Surrogate-model predictions

Within ML-r2SCAN with HSE06 band edges, Li on Zn's site in BaLa2ZnS5 (I4/mcm) (in the growth that favours it most) (remark: further charges may be stable) is found to have a formation energy with Fermi level in mid gap of -0.1 eV.
Within ML-r2SCAN with HSE06 band edges, a Ta self-interstitial in Ta$_{3}$LaO$_{9}$ (C2/m, no. 12) (in the growth that favours it most) (remark: further charges may be stable) is found to have a formation energy with Fermi level in mid gap of -2.7 eV.
Within ML-r2SCAN+rVV10 with HSE06 band edges, a N-for-O substitution in Bi$_{2}$Ca$_{4}$O (I4/mmm, no. 139) (in the growth that favours it most) (remark: further charges may be stable) is found to have a formation energy with Fermi level in mid gap of -0.4 eV.
A Ga-for-As substitution in Al$_{2}$Sr$_{3}$As$_{4}$ (C2/c, no. 15) (in the growth that favours it most) was studied in ML-r2SCAN+rVV10 with HSE06 band edges (remark: further charges may be stable), where its formation energy with Fermi level in mid gap equals 1.7 eV.
Within ML-r2SCAN with HSE06 band edges, an O self-interstitial in InSb$_{3}$O$_{9}$ (Cmcm, no. 63) (in the growth that favours it most) (remark: further charges may be stable) is found to have a formation energy with Fermi level in mid gap of 3.0 eV.
Within ML-r2SCAN with HSE06 band edges, an In self-interstitial in InNb$_{2}$ScO$_{8}$ (Cc, no. 9) (in the growth that favours it most) (remark: further charges may be stable) is found to have a formation energy with Fermi level in mid gap of 0.4 eV.
Within ML-r2SCAN with HSE06 band edges, C on P's site in ThAs10P16Ru4O7 (C2/c) (in the growth that favours it most) (remark: further charges may be stable) is found to have a formation energy with Fermi level in mid gap of 2.2 eV.
A Na vacancy in LuNaF$_{4}$ (Pnma, no. 62) (in the growth that favours it most) was studied in ML-r2SCAN with HSE06 band edges (remark: further charges may be stable), where its formation energy with Fermi level in mid gap equals -1.5 eV.
Within ML-r2SCAN+rVV10 with HSE06 band edges, a Ga-for-Zn substitution in chalcopyrite-type SnZnSb$_{2}$ (in the growth that favours it most) (remark: further charges may be stable) is found to have a formation energy with Fermi level in mid gap of 0.4 eV.
A C-for-O substitution in Hf$_{2}$Ag$_{3}$NaO$_{6}$ (P6$_{3}$22, no. 182) was studied in an ML model of the study of a defect (r2SCAN, against HSE06's band edges) (remark: further charges may be stable), where its defect's formation energy in mid-gap, under the growth that favours it equals 8.0 eV.
Within ML-r2SCAN with HSE06 band edges, an interstitial F atom in InAcTe$_{2}$ (I4$_{1}$/amd, no. 141) (in the growth that favours it most) (remark: further charges may be stable) is found to have a formation energy with Fermi level in mid gap of 0.5 eV.
Sn vacancy in Ag2BeSnS4 (I-4) (in the growth that favours it most) was studied in ML-r2SCAN with HSE06 band edges (remark: further charges may be stable), where its formation energy with Fermi level in mid gap equals 2.6 eV.